Output of a DFT surrogate for real and hypothetical materials

[ML-r²SCAN+U] Mn2PdO6 [P-31m]: energy separation to the next conduction band of the same spin = 0.12 eV
[ML-r²SCAN+U] Mn₂NbV₃(PO₄)₆ [P1, #1]: energy separation to the next conduction band of the same spin = 0.02 eV
[ML-r²SCAN+U] Ba₈CoTi₃Sc₈O₃₂ [P4, #75]: energy separation to the next conduction band of the same spin = 0.23 eV
[ML-r2SCAN meta-GGA] Ca₅AlIr₂O₁₁ [Pnma, #62]: energy separation to the next conduction band of the same spin = 0.00 eV
[ML-r²SCAN+U] Ti₃Fe₂CoSn₂O₁₅ [P-42m, #111]: energy separation to the next conduction band of the same spin = 0.07 eV
[ML-r²SCAN+U+rVV10] K₃CoO₃ [Cmcm, #63]: energy separation to the next conduction band of the same spin = 0.01 eV
[ML-r²SCAN+U] FeV₂(HgO₄)₃ [P2₁/c, #14]: energy separation to the next conduction band of the same spin = 0.03 eV
[ML-r²SCAN+U] CrSi₄O₁₀ [P-1, #2]: energy separation to the next conduction band of the same spin = 0.01 eV
[ML-r2SCAN meta-GGA] RbAgIrF₆ [P312, #149]: energy separation to the next conduction band of the same spin = 2.72 eV
[ML-r²SCAN+U] In₃Mn₂PuO₉ [C2/m, #12]: energy separation to the next conduction band of the same spin = 0.26 eV
[ML-r²SCAN+U] Sn₃NiO₆ [R3m, #160]: energy separation to the next conduction band of the same spin = 1.53 eV
[ML-r²SCAN+U] Na₃Fe₂Ag₃O₇ [C2, #5]: energy separation to the next conduction band of the same spin = 0.25 eV